Machine-learning estimates, not calculations

| formula | theory | remark | work of separation [J/m^2] |
|---|---|---|---|
| Fm-3m TiN(100)/Pm-3m ThRh3(100) junction | ML-estimated r2SCAN+rVV10 | - | 3.95 |
| P4/mmm NbIr(101) on P-3m1 Li2CeP2(10-11) | ML-estimated r2SCAN+rVV10 | this method failed a lab check: work of separation | 2.43 |
| P-6m2 TaN(10-10)/P63/mmc VP(10-10) junction | ML-estimated r2SCAN+rVV10 | - | 1.37 |
| C2/c Cu6Sn5(100) on I41md NbAs(001) | ML-estimated r2SCAN+rVV10 | - | 3.12 |
| Im-3m Ta(111)/I-42d ZnGeP2(110) junction | ML-estimated r2SCAN+rVV10 | this method failed a lab check: work of separation | 3.77 |
| P4/nmm LaCuOS(102)/Fd-3m Ge(100) junction | ML-estimated r2SCAN+rVV10 | - | 1.03 |
| R-3m RbLuS2(10-14)/Fddd Ag2SO4(011) junction | ML-estimated r2SCAN+rVV10 | - | 0.95 |
| P63/mmc TaS2(0001) on Pm-3m Ti3AlC(111) | ML-estimated r2SCAN+rVV10 | - | 2.73 |
| R-3m NaInS2(10-11) on R-3c ZnCO3(10-14) | ML-estimated r2SCAN+rVV10 | - | 0.39 |
| Pm-3m KHgF3(110) on R-3m Ca2PI(10-14) | ML-estimated r2SCAN+rVV10 | - | 1.51 |
| Hf(0001) on W-ended W2B(001) (CuAl2 structure) | ML-estimated r2SCAN+rVV10 | this method has passed no lab check, and failed one on pairs that react | 5.18 |
| F-43m NbRuSb(100)/Fm-3m SnF3(100) junction | ML-estimated r2SCAN+rVV10 | - | 1.15 |
| Pnma Pt3Ge2(100)/Pm-3m SrMg(110) junction | ML-estimated r2SCAN+rVV10 | - | 3.31 |
| P63/mmc Ti2GaN(0001) on Pm-3m TmMg(100) | ML-estimated r2SCAN+rVV10 | - | 3.09 |
| P6/mmm YB2(10-11) on P63/mmc Hf(10-11) | ML-estimated r2SCAN+rVV10 | - | 3.13 |
| I4/mcm Nb5Si3(110)/Im-3m Ir3Ge7(110) junction | ML-estimated r2SCAN+rVV10 | - | 3.6 |
| Fm-3m ThP(100)/Fm-3m TbAs(100) junction | ML-estimated r2SCAN+rVV10 | - | 1.81 |
| Ba(110) on a V-terminated A15-type V3Si(111) substrate | ML-estimated r2SCAN+rVV10 | this method has passed no lab check, and failed one on pairs that react | 1.75 |
| Pb(001) on a rutile-type MgF2(100) substrate | ML-estimated r2SCAN+rVV10 | this method failed a lab check: a work of adhesion's change between two substrates | 0.28 |
| R32 Ni3S2(10-11)/Pm-3m YbIn(110) junction | ML-estimated r2SCAN+rVV10 | - | 1.85 |
| Fm-3m Ir(110) on P-6m2 ZrTe(11-20) | ML-estimated r2SCAN+rVV10 | - | 3.9 |
| Im-3m Na(110)/P63/mmc Ru(0001) junction | ML-estimated r2SCAN+rVV10 | - | 1.55 |
| Fm-3m Al(111) on Cmc21 Gd3GaO6(110) | ML-estimated r2SCAN+rVV10 | this method failed a lab check: work of separation | 0.95 |
| Fm-3m Ag(111)/Pnma ZrPtGe(100) junction | ML-estimated r2SCAN+rVV10 | - | 2.56 |
| Pnma TiB(001) on I4/mmm Nd2O2Te(103) | ML-estimated r2SCAN+rVV10 | this method failed a lab check: work of separation | 1.83 |
| I-42m V3S(100)/Fm-3m TiC(100) junction | ML-estimated r2SCAN+rVV10 | - | 2.88 |
| P63/mmc WSe2(0001)/Fm-3m CdO(100) junction | ML-estimated r2SCAN+rVV10 | - | 0.49 |
| Fm-3m Fe3Al(100)/Pbca PdS2(001) junction | ML-estimated r2SCAN+rVV10 | this method failed a lab check: work of separation | 2.92 |
| Fm-3m VN(100)/Im-3m Li(110) junction | ML-estimated r2SCAN+rVV10 | - | 1.8 |
| Pm-3m HoHg(110)/Pm-3m YZn(110) junction | ML-estimated r2SCAN+rVV10 | - | 2.42 |
| I4/mmm SnF4(001) on I-42m Cu2ZnGeSe4(001) | ML-estimated r2SCAN+rVV10 | - | 0.43 |
| Pnma YF3(010) on P21/c As2Se3(010) | ML-estimated r2SCAN+rVV10 | - | 0.26 |